Properties predicted by machine learning for known or invented materials

Calculations on LuNiO4V (No. 12) with ML-r2SCAN+U (remark: without LO-TO splitting) yield a top zone-centre optical mode of 703 cm⁻¹.
With ML-r2SCAN+rVV10 with HSE06 band edges, we obtain for GeTe(100) [Fm-3m] on top of GdScO3(110) [Pnma], fit 2 (remark: 4f levels left out) a valence-band offset (film minus the substrate) of 3.58 eV.
Calculations on BaNi2Si4Y (No. 38) with ML-r2SCAN yield a bare plasma frequency ω_pl of 4.35 eV.
Calculations on Cr4MgO15PbTa (No. 102) with ML-r2SCAN+U and PBEsol+U yield a static dielectric constant κ of 14.1.
Calculations on Pr on Cd's site in Cu2CdSiSeS3 (Cm) (in the growth that favours it most) with ML-r2SCAN with HSE06 band edges (remark: further charges may be stable) yield a ΔH_f (E_F = E_VBM + E_g/2) of 1.33 eV.
Calculations on Re3Ag on top of Al2O3 with ML-r2SCAN (remark: a learned potential made the glass; this method failed a lab check) yield a metal gate effective work function of 4.13 eV.
With ML-r2SCAN, we obtain for MoTa on top of Al2O3, interfacial oxygen 4.5 nm⁻² (remark: a learned potential made the glass) a rigid work of separation of 2.27 J m-2.
Calculations on the (211) surface of Mn4OSe3 (P21/m) with ML-r2SCAN+rVV10 yield an E_surf of 0.57 J m-2.
With ML-r2SCAN with hybrid band edges, we obtain for 1L-MoTe2 with a Ti0.8Si0.2O2 overlayer (remark: a learned potential made the glass; this method failed a lab check) a conduction-band offset (insulator minus the semiconductor) of 0.08 eV.
Calculations on Sr3PbSe4 (Pm-3m) with ML-r2SCAN+rVV10 yield a bulk elastic modulus of 48.4 GPa.
With ML-r2SCAN+rVV10, we obtain for OsPdTe4 (No. 10) a bulk elastic modulus of 65 GPa.
With ML-r2SCAN and HSE06, we obtain for O9Se3Y8 (No. 186) a static dielectric constant κ of 16.0.
Calculations on Cu3InO8Sn2 (No. 46) with ML-r2SCAN+rVV10 yield a shear elastic modulus of 57 GPa.
With ML-r2SCAN with HSE06's shift, we obtain for a-Ge15Se33Si10Te42 (remark: a learned potential made the glass; this method failed a lab check) an estimated optical band gap E_g from the Tauc plot of 0.94 eV.
With ML-r2SCAN+rVV10 with HSE06 band edges, we obtain for F-43m ScPtSb(110) on Fm-3m MgO(100), fit 2 a valence-band offset (film minus the substrate) of 3.79 eV.
Calculations on LaAl0.75Sc0.25O3/LaGa0.25Sc0.75O3 on SrTiO3(001) with an ML model of a dielectric-dependent hybrid + spin-orbit coupling (remark: this method failed a lab check) yield a valence-band offset (first layer minus the second layer) of -0.06 eV.
Calculations on paired Sc-on-Hf and Hf-on-Sc antisites in Hf3Pd8Sc (No. 160) (charge: 0) with ML-r2SCAN yield a close anti-site pair energy of -0.24 eV.
Calculations on the amorphous SiO2/HfO2 interface modified by an oxide layer of 75 at.% Ba and 25 at.% Tl on a cation basis with ML-r2SCAN (remark: a learned potential made the glass; this method failed a lab check; the HfO2 is largely crystalline) yield a threshold voltage shift ΔV_th of -1.325 V.
Calculations on ClCr3F10S4Sc2Y (No. 2) with ML-r2SCAN yield a static dielectric constant κ of 11.7.
Calculations on In0.4375Ga0.5625As/Ge on InP(110) with ML-HSE06 + spin-orbit coupling (remark: this method failed a lab check) yield a conduction-band offset (second layer minus the first layer) of -0.05 eV.
Calculations on F2LiSbTe2 (No. 119) with ML-HSE06 yield an estimated electronic band gap of 0.19 eV.
Calculations on amorphous Al48La34Ge18 oxide with an ML model of a learned potential yield a mass density ρ_m of 4.39 g cm⁻³.
With ML-r2SCAN, we obtain for Co3P8Pt3SrZn (No. 47) a bare plasma frequency ω_pl of 2.68 eV.
Calculations on a-P0.7Y0.26B0.04OxNy (N/(N+O) = 0.49) with ML-r2SCAN+rVV10 (remark: a learned potential made the glass) yield a material density of 3.52 g cm⁻³.